Read every value below as a machine-learned estimate of what the stated method would give, not as a calculation or measurement. Some random noise has been added.

If you need the binding energy (neutral pair relative to its separate neutral parts, positive if bound) for the first-neighbour pair formed by Br on the Si sublattice and interstitial Ag in SiGe, ordered as zinc blende (the real alloy is random), ML-predicted HSE06 gives 1.4 eV.
ML-predicted HSE06 | one Hf atom in an interstitial position directly beside Nb substituting for Ge in SiGe (F-43m) (remark: all defects neutral) | pair binding energy | 1.95 eV
For the defect-pair binding energy of the nearest-neighbour configuration of a single W interstitial and substitutional Sr on the Ge site in germanium (remark: all defects neutral), ML-predicted HSE06 yields 2.2 eV.
Applied to the vacancy-dopant cluster SeMgV in Si (remark: all defects neutral), ML-predicted HSE06 gives the total cluster binding energy as 5.2 eV.
For reference, the ML-predicted HSE06 binding energy (neutral pair relative to its separate neutral parts, positive if bound) for the nearest-neighbour pair of substitutional Ta on the Si site and a single vacancy in Si is 3.50 eV.
For the interstitial binding energy (relative to the existing neutral cluster and a distant neutral interstitial, positive if bound) for a single Se2V defect in Ge (Fd-3m) with Li at an interstitial site attached, the ML-predicted HSE06 value is about 1.9 eV.
ML-predicted HSE06 | interstitial Fe and Sc on the Si sublattice in adjacent positions in the silicon lattice | neutral-state binding energy | 2.0 eV
For a single MgZnV defect in Ge, the ML-predicted HSE06 full dissociation energy (cost of separating the cluster into a vacancy and individual dopants, all neutral) is about 2.90 eV.
If you need the pairing energy (isolated neutral defects minus neutral pair, positive if bound) for a pair of adjacent defects in SiGe, ordered as zinc blende (the real alloy is random) comprising a single Y atom replacing Ge and one Mg atom in place of a host Si atom, ML-predicted HSE06 gives 1.85 eV.
For the Be-on-Si substitution immediately neighbouring one Sc atom in an interstitial position in SiGe, ordered as zinc blende (the real alloy is random), the complex binding energy (sum of the two neutral formation energies minus that of the neutral pair) expected from ML-predicted HSE06 is about 2.2 eV.
In the ML-predicted HSE06 description of the Zr_Ge substitutional defect and Ru occupying one Si site side by side in SiGe, ordered as zinc blende (the real alloy is random), the pairing energy (isolated neutral defects minus neutral pair, positive if bound) is 1.55 eV.
Our ML-predicted HSE06 estimate of the binding energy (energy released when two neutral defects form a neutral pair) for an extra Cu atom between lattice sites and Fe substituting for Si in adjacent positions in the SiGe lattice is about 1.87 eV.
At the ML-predicted HSE06 level, the pair binding energy (energy of the isolated neutral defects minus that of the neutral pair) for a substitutional F atom next to Au substituting for Si in silicon is 2.1 eV.
Note that the ML-predicted HSE06 pair binding energy for a single Fe atom replacing Si next to the Cu-on-Si substitution in Si (Fd-3m) (remark: all defects neutral) is 0.9 eV.
For a vacancy with one In and three Be on neighbouring lattice sites in Si (remark: all defects neutral), the ML-predicted HSE06 overall binding energy is about 5.8 eV.
The pair dissociation energy (energy needed to split the neutral pair into isolated neutral defects) for the nearest-neighbour configuration of the Cr_i defect and Ti at an interstitial site in silicon, according to ML-predicted HSE06, is 0.8 eV.
Here the pairwise binding energy for germanium with one H atom in an interstitial position sitting right next to the Cd-on-Ge substitution (remark: all defects neutral) is given by ML-predicted HSE06 as 1.7 eV.
In the ML-predicted HSE06 description of O at a site normally held by Si and a substitutional Re atom in adjacent positions in the Si (Fd-3m) lattice, the pair stabilization energy (energy saved by combining two neutral defects into a neutral complex) is about 1.97 eV.
